| compound | symmetry | functional | predicted electronic band gap [eV] |
|---|---|---|---|
| Cs2KNiH7 | P63/mmc | ML-HSEsol | 3.67 |